{"compound": "La6In2AuAl", "space_group": "Fm-3m, no. 225", "method": "ML-HSEsol", "estimated VBM–CBM gap [eV]": 0.00}
{"compound": "Ba3Sr3Zr2F20", "space_group": "Cm, no. 8", "method": "ML-HSE06", "estimated VBM–CBM gap [eV]": 8.25}
{"compound": "ZnGaSe2", "space_group": "P212121, no. 19", "method": "ML-DD-r2SCANH with spin-orbit coupling", "estimated VBM–CBM gap [eV]": 2.39}
{"compound": "ZnInAsSe", "space_group": "I212121, no. 24", "method": "ML-HSE06", "estimated VBM–CBM gap [eV]": 1.11}